Machine-learning estimates, not calculations

2H-MoS2 [P63/mmc], F on S's site next to Mg on Mo's site by estimated DFT-HSE06 (remark: shallow levels aren't counted) -> charge-state transition level (−/2−) under the CBM 0.65 eV
rutile GeO₂, hydrogen diffusing interstitially, 1- charge state by estimated DFT-HSE06 -> migration barrier 0.85 eV
zincblende SiGe, Sb_Si–Beᵢ complex, ordered alloy structure by ML-predicted DFT-HSE06 -> binding energy Eb (isolated defects minus complex) for neutral pair from neutral constituents 0.22 eV
zircon-type HfSiO₄, Zr_Hf–Beᵢ complex by ML-predicted DFT-HSE06 (remark: shallow levels aren't counted) -> charge-state transition level (−/2−) under the CBM 0.3 eV
alpha-quartz SiO₂ [P3₂21, trigonal], Mg_Si–Naᵢ complex by ML-estimated DFT-HSE06 -> binding energy Eb (isolated defects minus complex) for Mg_Si⁰ + Naᵢ⁺ -> (Mg_Si–Naᵢ)⁺ 0.99 eV
tetragonal SrTiO3 [I4/mcm], B on Ti's site next to Mg on Sr's site by estimated DFT-HSE06 -> binding energy Eb (isolated defects minus complex) for Fermi level in the middle of the gap 0 eV
4H-SiC [P63mc], Na on C's site next to Pt on C's site by ML-estimated DFT-HSE06 (remark: shallow levels aren't counted) -> charge-state transition level (−/2−) referenced to the VBM 2.64 eV
InP, Cl_P–Si_In complex by estimated DFT-HSE06 -> binding energy Eb (isolated defects minus complex) for Cl_P²⁺ + Si_In⁺ -> (Cl_P–Si_In)³⁺ -0.76 eV
tetragonal SnO, Lu_Sn–N_O complex by estimated DFT-HSE06 -> binding energy Eb (isolated defects minus complex) for Lu_Sn⁻ + N_O⁻ + h⁺ -> (Lu_Sn–N_O)⁻ 0 eV
ZnSe, Cl_Se–O_Se complex by ML-estimated DFT-HSE06 -> binding energy Eb (isolated defects minus complex) for neutral pair from neutral constituents 0.15 eV
rutile TiO₂ [P4₂/mnm, tetragonal], Cu_Ti–Na_Ti complex by surrogate DFT-HSE06 -> binding energy Eb (isolated defects minus complex) for Cu_Ti³⁻ + Na_Ti³⁻ -> (Cu_Ti–Na_Ti)⁶⁻ -0.54 eV
hexagonal La₂O₃ [P-3m1, trigonal], Be_La–V_O complex by estimated DFT-HSE06 -> binding energy Eb (isolated defects minus complex) for neutral pair from neutral constituents 3.56 eV
tetragonal ZrO₂, chlorine diffusing interstitially, 3+ charge state by ML-estimated DFT-r2SCAN -> migration barrier 1.43 eV
bixbyite In₂O₃, Si_In–Cᵢ complex by estimated DFT-HSE06 -> binding energy Eb (isolated defects minus complex) for Si_In⁺ + Cᵢ⁰ -> (Si_In–Cᵢ)⁺ 1.61 eV
ferroelectric orthorhombic HfO₂, As_O–Nᵢ complex by ML-estimated DFT-HSE06 -> binding energy Eb (isolated defects minus complex) for As_O⁻ + Nᵢ⁺ -> (As_O–Nᵢ)⁰ 1.36 eV
ZnO, Cu_Zn–P_O complex by estimated DFT-HSE06 -> binding energy Eb (isolated defects minus complex) for Cu_Zn⁰ + P_O³⁺ -> (Cu_Zn–P_O)³⁺ 1.33 eV